Estimated by a model fitted to DFT

{"formula": "baddeleyite-type hafnia", "case": "vanadium at an interstitial site next to a substitutional Si impurity at the Hf site", "xc": "ML-estimated HSE06 hybrid DFT", "binding energy E_b (energy cost of separating the pair) for Si_Hf^{0} + vanadium_i^{3+} ⇌ (Si_Hf-vanadium_i)^{3+} [eV]": 1.49}
{"formula": "HfZrO4", "sg": "Pc", "case": "Al on Zr's site next to Ge on Zr's site, an ordered alloy", "xc": "ML-estimated HSE06", "binding energy, neutral complex from neutral partners [eV]": 0.4}